Estimates for ideal, clean interfaces

Compound & Theory & Work of separation (WoS) [J m-2] \\
\hline
tetragonal Mo₃B₂(110) covered by orthorhombic ScSi(111) & ML-estimated r2SCAN+rVV10 & 4.1 \\